These calculated values have been blurred a little, so none is exact

beta-Ga$_{2}$O$_{3}$, defect pair of an In-on-Ga substitution and a N-on-O substitution ($\mathrm{In_{Ga}}$–$\mathrm{N_{O}}$); approximate HSE06; E$_{bind}$ for $\mathrm{In_{Ga}}^{0}$ + $\mathrm{N_{O}}^{+1}$ -> ($\mathrm{In_{Ga}}$-$\mathrm{N_{O}}$)$^{+1}$ (isolated defects minus complex) 0.26 eV
diamond cubic Si, defect pair of a substitutional S atom and an interstitial C atom ($\mathrm{S_{Si}}$–$\mathrm{C_{i}}$); approximate HSE06 (remark: S_Si–C_i can rearrange into a lower defect); E$_{bind}$ for $\mathrm{S_{Si}}^{+1}$ + $\mathrm{C_{i}}^{0}$ -> ($\mathrm{S_{Si}}$-$\mathrm{C_{i}}$)$^{+1}$ (isolated defects minus complex) 1.96 eV
ordered Hf$_{0.5}$Zr$_{0.5}$O$_{2}$ (#7), defect pair of an Al-on-Zr substitution and a W-on-Hf substitution ($\mathrm{Al_{Zr}}$–$\mathrm{W_{Hf}}$), alloy in an ordered configuration; approximate HSE06; E$_{bind}$ for $\mathrm{Al_{Zr}}^{0}$ + $\mathrm{W_{Hf}}^{+2}$ -> ($\mathrm{Al_{Zr}}$-$\mathrm{W_{Hf}}$)$^{+2}$ (isolated defects minus complex) 0.16 eV
alpha-Al$_{2}$O$_{3}$ (#167), defect pair of a F-on-O substitution and a Zr-on-Al substitution ($\mathrm{F_{O}}$–$\mathrm{Zr_{Al}}$); approximate HSE06; E$_{bind}$ for $\mathrm{F_{O}}^{+1}$ + $\mathrm{Zr_{Al}}^{-1}$ -> ($\mathrm{F_{O}}$-$\mathrm{Zr_{Al}}$)$^{0}$ (isolated defects minus complex) 1.17 eV
4H-SiC (P63mc), P on C's site next to P on Si's site; approximate HSE06; E$_{bind}$ for $\mathrm{P_{C}}^{+1}$ + $\mathrm{P_{Si}}^{+1}$ -> ($\mathrm{P_{C}}$-$\mathrm{P_{Si}}$)$^{+2}$ (isolated defects minus complex) -0.54 eV
m-HfO$_{2}$, defect pair of a La-on-Hf substitution and a Ta-on-Hf substitution ($\mathrm{La_{Hf}}$–$\mathrm{Ta_{Hf}}$); approximate HSE06; E$_{bind}$ for neutral defects (isolated defects minus complex) 4.82 eV
wurtzite AlN (P63mc), Si on Al's site next to interstitial N; approximate HSE06; E$_{bind}$ for $\mathrm{Si_{Al}}^{+1}$ + $\mathrm{N_{i}}^{-1}$ -> ($\mathrm{Si_{Al}}$-$\mathrm{N_{i}}$)$^{0}$ (isolated defects minus complex) 0.91 eV
alpha-quartz SiO$_{2}$ (#154), defect pair of a F-on-O substitution and a Mg-on-Si substitution ($\mathrm{F_{O}}$–$\mathrm{Mg_{Si}}$); approximate HSE06; E$_{bind}$ for $\mathrm{F_{O}}^{+1}$ + $\mathrm{Mg_{Si}}^{-1}$ -> ($\mathrm{F_{O}}$-$\mathrm{Mg_{Si}}$)$^{0}$ (isolated defects minus complex) 2.94 eV